Output of a DFT surrogate for possibly hypothetical materials (not first-principles results):

Calculations on non-crystalline Al0.63Mg0.29Ta0.08O1.435 with ML-r2SCAN (remark: a learned potential made the glass) yield a static dielectric constant of 9.8. With ML-r2SCAN, we obtain for K2Ta4Cu2W2O19 (space group P-1) a direction-averaged coefficient of linear thermal expansion (CLTE) at 300 K of 6.6 10⁻⁶/K. With ML-HSE06, we obtain for WBi2F12 (space group R-3m) a predicted band gap Eg of 4.55 eV. Calculations on non-crystalline Sb13Si5Te82 with ML-HSE06 (remark: a learned potential made the glass) yield a predicted band gap Eg excluding band-tail states of 1.16 eV.